Surrogate-model predictions

estimated HSE06 predicts that P in interstitial configuration in charge state 0 in ZnSe [F-43m] (zinc-blende) has a hopping barrier for long-range diffusion of 0.78 eV.

estimated HSE06 predicts that substitutional Ge on the W sublattice paired with Nb substituting for W in 2H-WSe2 [P63/mmc] has a defect-pair binding energy for Ge_W(0) + Nb_W(-1) + h⁺ → Ge_W–Nb_W(0) of -0.02 eV.

ML-estimated HSE06 gives substitutional Li on the Zr site immediately neighbouring one O atom in an interstitial position in baddeleyite (ZrO2) an energy gain upon Li_Zr(-1) + O_i(0) → Li_Zr–O_i(-1) of 1.41 eV.

estimated HSE06 gives Li on Hf's site next to Si on O's site in monoclinic HfO2 a neutral complex dissociation energy of 7.98 eV.